# ML estimates

crystal  symmetry  functional  result
tetragonal ordered Mg0.5Zn0.5GeAs2  I-4  ML-r²SCAN and r²SCAN+rVV10  ε∞ 11.6
rhombohedral ordered GeS0.875Se0.125  R3m  ML-r²SCAN and r²SCAN+rVV10  ε∞ 11.3
monoclinic Hg3Tl2Cl8  Cm  ML-DFT-HSE06  ε∞ 3.72
trigonal Lu4GeBS9  P-31m  ML-r²SCAN and r²SCAN+rVV10  ε∞ 6.42
orthorhombic ordered Cs0.75K0.25DyHgTe3  Cmcm  ML-DFT-r2SCAN  r2SCAN high-frequency relative permittivity 7.30
Dy5C2Br9  Pnma  ML-DFT-HSE06  ε∞ 4.52
K2AgAs  Cmcm  ML-r²SCAN and r²SCAN+rVV10  ε∞ 6.28
monoclinic cadmium hypophosphite  C2/c  ML-DFT-r2SCAN  r2SCAN high-frequency relative permittivity 2.69
triclinic ordered K0.8Na0.2TaO3  P-1  ML-r²SCANh  ε∞ 4.12
Rb4CaNp3O12  Im-3m  ML-r²SCANh  ε∞ 4.01
Sr3Si2B6O16  P-1  ML-DFT-r2SCAN  ε∞ 2.81
tetragonal Ca4RbSb3O  I4/mcm  ML-DFT-HSE06  ε∞ 6.64